Estimates from a network trained on simulations for real and hypothetical materials (not calculations):

amorphous Hf39Zr34Si27 oxide; ML-r2SCAN+rVV10 (remark: a learned potential made the glass); mass density (ρ): 6.11 g/cm³
EuYO3 (P4mm), Eu migration by the vacancy mechanism, charge: 2, path: the easiest; ML-r2SCAN on a learned potential's paths; migration energy ΔE_m: 2.38 eV
K2Ge3Cl8 (C2/m, #12); ML-r2SCAN+rVV10; hole mass: 5.5 mₑ
Ag (Fm-3m), dilute Ir solute; ML-DFT-r2SCAN; solution energy referenced to the solute's elemental chemical potential: 1.64 eV